Compound & Space group & Case & Theory & Remark & Result \\
\hline
Fe$_2$In$_2$Al (1 1 4) surface & I4/mmm & - & ML-r2SCAN & - & surface energy per unit area 1.0 J m⁻² \\
LiGa$_3$Cu$_2$Te$_4$Au$_2$ & Cm & - & ML-r2SCAN & - & free-carrier plasma frequency 1.6 eV \\
BaZn$_2$O$_3$ (1 0 0) surface & Imm2 & from the bulk band edges & ML-r2SCAN & - & ionization energy 4.6 eV \\
AlRh/alumina interface & - & - & ML-r2SCAN & a learned potential made the glass; this method failed a lab check & eWF 4.2 eV \\
amorphous Sr$_{0.89}$Al$_{0.11}$O$_{1.05}$ & - & - & ML-r2SCAN+rVV10 & a learned potential made the glass & ΔE$_{form}$ -3.0 eV per atom \\
junction between Si$_{0.3125}$Ge$_{0.6875}$ and Si$_{0.09375}$Ge$_{0.90625}$ on Ge(001) & - & - & ML-HSE06 + SOC & this method failed a lab check & CBO (Si$_{0.09375}$Ge$_{0.90625}$ − Si$_{0.3125}$Ge$_{0.6875}$) 0.2 eV \\
Sr2ZnO3 & Cmc21 & N on O's site & an ML model of the study of a defect (r2SCAN, against HSE06's band edges) & further charges may be stable & defect formation energy for a midgap Fermi level, minimized over the allowed atomic chemical potentials 2.5 eV \\
amorphous germanium strontium titanium oxynitride (Sr/(Ge+Sr+Ti) = 0.2, Ti/(Ge+Sr+Ti) = 0.16, N/(N+O) = 0.3) & - & - & ML-r2SCAN & a learned potential made the glass & energy of formation per atom -2.0 eV per atom \\
F-43m HoAuSn(100) on Ibam V6Si5(110), fit 2 & - & - & ML-r2SCAN+rVV10 & this method failed a lab check & work of separation W$_{sep}$ 2.3 J m⁻² \\
amorphous Ti$_{0.4}$Sc$_{0.33}$Ta$_{0.27}$O$_{1.97}$ & - & - & ML-r2SCAN & a learned potential made the glass & total dielectric constant (electronic + ionic) 24 \\
(C3AsN3ClF7)(C3AsN3F8)3 & P1 & - & ML-r2SCAN, without spin-orbit coupling, over all directions & - & effective mass of electrons 15 m0 \\
erbium monosilicide/H-terminated diamond(110) & - & - & ML-r2SCAN & - & interface energy E$_{int}$ 0.5 J m⁻² \\
CoZn$_2$Ni (0 0 1) surface & I4/mmm & - & an ML model of the study of adsorption in HSE06+D4 (starting from r2SCAN's structures) & - & HSE06-D4 adsorption energy of CO -1.6 eV \\
Sc$_3$GeRu$_2$Ga$_3$ & P-62m & - & ML-r2SCAN & - & formation energy per atom -0.7 eV per atom \\
Ag6TeO6 & R-3 & - & ML-HSE06 & - & predicted band gap E$_g$ 1.4 eV \\
KNaMg3O4 & P-1 & - & ML-HSE06 & - & predicted band gap E$_g$ 4.5 eV \\
TaS$_4$I & C2/c & - & ML-HSE06 & - & predicted band gap E$_g$ 0.5 eV \\
Sc$_5$Pd$_{12}$C$_7$ & Cm & - & ML-r2SCAN & - & free-carrier plasma frequency 2.2 eV \\
Zr2AlS & P63/mmc & - & ML-r2SCAN & - & free-carrier plasma frequency 4.1 eV \\
Nb$_4$Ga$_{12}$Ni$_{15}$TePd$_3$ & Pmmn & - & ML-r2SCAN & - & predicted band gap E$_g$ 0.0 eV \\
Ba$_2$Ca$_4$Ge$_3$As$_3$P$_3$ & F-43m & - & ML-HSE06 & - & predicted band gap E$_g$ 1.1 eV \\
YWN3 & Cc & (010) surface & ML-r2SCAN & - & ionization energy 5.2 eV \\
Nb$_3$InB$_8$ & P6/mmm & - & ML-r2SCAN, quasi-harmonic to first order & - & direction-averaged linear expansion coefficient α$_L$(300 K) computed with the r2SCAN functional 7 ×10⁻⁶ K⁻¹ \\
InP/GaP on In0.0625Al0.9375Sb(001) & - & - & ML-HSE06 + SOC & this method failed a lab check & VBO (InP − GaP) -0.4 eV \\